Estimates for ideal, clean interfaces

Ta2Se(001)/HoRh(111) interface; surrogate r2SCAN+rVV10; work of separation 1.4 J m⁻²
Hf2N2S(0001)/BaS3(100) interface; surrogate r2SCAN+rVV10; work of separation 0.5 J m⁻²
Zr(10-11)/SrHfO3(001) interface; surrogate r2SCAN+rVV10 (remark: this method failed a lab check: work of separation); work of separation 2.2 J m⁻²
Fe2B(101)/NiBr2(0001) interface; surrogate r2SCAN+rVV10 (remark: this method failed a lab check: work of separation); work of separation 0.3 J m⁻²
Ba(110)/SrMoO4(001); surrogate r2SCAN+rVV10 (remark: this method failed a lab check: a work of adhesion's change between two substrates); work of separation 0.8 J m⁻²
CuAu3(100)/Zr5Te4(110) interface; surrogate r2SCAN+rVV10; work of separation 1.6 J m⁻²
ScPd3(110)/PbTe(110) interface; surrogate r2SCAN+rVV10 (remark: this method failed a lab check: work of separation); work of separation 1.9 J m⁻²
HfW2(111)/HfB12(111) interface; surrogate r2SCAN+rVV10; work of separation 8.3 J m⁻²
Y2BiO2(103)/DyH2(110) interface; surrogate r2SCAN+rVV10; work of separation 1.2 J m⁻²
C2/m Ni3Sn4(001) on P6/mmm NbB2(10-11); surrogate r2SCAN+rVV10; work of separation 2.2 J m⁻²
Pt(111)/MoP(10-11) interface; surrogate r2SCAN+rVV10; work of separation 4.2 J m⁻²
Ti(0001)/Nb2O5(110); surrogate r2SCAN+rVV10 (remark: this method failed a lab check: a work of adhesion's change between two substrates); work of separation 3.8 J m⁻²
Ta(110) on La-ended La2SiO5(010) (X1 oxyorthosilicate structure); surrogate r2SCAN+rVV10 (remark: this method failed a lab check: a work of adhesion's change between two substrates); work of separation 1.8 J m⁻²
ZrMo2(111)/Ru(0001) interface; surrogate r2SCAN+rVV10; work of separation 5.8 J m⁻²
Pd2Si(0001)/Sb2TeSe2(0001) interface; surrogate r2SCAN+rVV10 (remark: this method failed a lab check: work of separation); work of separation 0.9 J m⁻²
Zr3Te(110)/TiCoSb(110) interface; surrogate r2SCAN+rVV10 (remark: this method failed a lab check: work of separation); work of separation 3.6 J m⁻²
Ru2B3(10-11)/Hf3AlN(001) interface; surrogate r2SCAN+rVV10; work of separation 4.5 J m⁻²
W2B(211)/Th(100) interface; surrogate r2SCAN+rVV10; work of separation 3.7 J m⁻²
P63/mmc TlInS2(10-10) on Fm-3m LiBr(100); surrogate r2SCAN+rVV10; work of separation 0.3 J m⁻²
Pm-3m K3OI(100) on I4/mmm Sr2TiO4(001); surrogate r2SCAN+rVV10; work of separation 1 J m⁻²
Cu3Sn(100)/HfSe2(0001) interface; surrogate r2SCAN+rVV10 (remark: this method failed a lab check: work of separation); work of separation 0.5 J m⁻²
Fm-3m RbF(100) on Pnma BaSi2O5(100); surrogate r2SCAN+rVV10; work of separation 0.5 J m⁻²
TiAl(110)/LaSn3(110) interface; surrogate r2SCAN+rVV10; work of separation 1.9 J m⁻²
MgO2H2(0001)/Li3P(0001) interface; surrogate r2SCAN+rVV10; work of separation 0.6 J m⁻²